According to ML-r2SCAN+rVV10 with HSE06 band edges, P63/mmc TiSe(10-10) on P42/mnm ZnSb2O6(101) (remark: this method failed a lab check) has a Schottky barrier to the conduction band of -0.3 eV. According to ML-r2SCAN+rVV10 with HSE06 band edges, NiSi2(111)/TlBiTe2(0001) (remark: this method failed a lab check) has a Schottky barrier to the conduction band of -0.3 eV. At the ML-r2SCAN+rVV10 with HSE06 band edges level, P-6m2 TaN(10-10) on P43212 Cu2S(101) (remark: this method failed a lab check) shows a Schottky barrier to the conduction band of 0.9 eV. According to ML-r2SCAN+rVV10 with HSE06 band edges, Ni2Si(001)/NaF(100) (remark: this method failed a lab check) has a Schottky barrier to the conduction band of 3.1 eV. According to ML-r2SCAN+rVV10 with HSE06 band edges, MoSi2(001)/TiO2(101) [I41/amd] (remark: this method failed a lab check) has a Schottky barrier to the conduction band of 0.2 eV. At the ML-r2SCAN+rVV10 with HSE06 band edges level, Ti(0001)/Bi2Te3(0001) (remark: this method failed a lab check) shows a Schottky barrier to the conduction band of -0.7 eV. At the ML-r2SCAN+rVV10 with HSE06 band edges level, NdHg(100)/SrMg2N2(10-11), fit 2 (remark: this method failed a lab check; 4f levels left out) shows a Schottky barrier to the conduction band of 1.0 eV. According to ML-r2SCAN+rVV10 with HSE06 band edges, NiTe2(0001)/SnTe(100) (remark: this method failed a lab check) has a Schottky barrier to the conduction band of 0.4 eV. At the ML-r2SCAN+rVV10 with HSE06 band edges level, Cu(110)/MgBe2N2(0001) (remark: this method failed a lab check) shows a Schottky barrier to the conduction band of 3.4 eV. At the ML-r2SCAN+rVV10 with HSE06 band edges level, CuSe2(010)/AlP(100) (remark: this method failed a lab check) shows a Schottky barrier to the conduction band of 1.1 eV. According to ML-r2SCAN+rVV10 with HSE06 band edges, TaSe3(001)/tetragonal PbTiO3(100) (remark: this method failed a lab check) has a Schottky barrier to the conduction band of 2.3 eV. According to ML-r2SCAN+rVV10 with HSE06 band edges, I4/mmm In(001) on P21/c La2SiO5(10-1) (remark: this method failed a lab check) has a Schottky barrier to the conduction band of 2.5 eV.